Estimates, from a fitted model

Columns: ML-estimated Youngs modulus [GPa]; ML-estimated Debye θ [K]
Nb₂Pd₅: 248 354
TbNi0.555Co0.185Bi1.9: 78 182
FeLu: 106 255
Ag₂Se₀.₉₃S₀.₀₇: 32.9 148
Nb5.53Mo2.47O0.02: 155 326
HoAl3C3: 296 673
C₃DyGa₃: 258 518
Pt₀.₄Mn₂.₆: 194 383
Ga₃Mn₅: 155 401
O₅Sn: 61 316
O₀.₀₁Pd₀.₉₉: 129 274
Mn₃O₁₂SrV₂: 107 438
La₀.₁₅Nd₁.₈₅Si₂O₇: 143 456
Cl₇La₂Ti₂: 40.4 216
Ti0.47V0.53C: 484 915
Tb₄Te₃: 75 194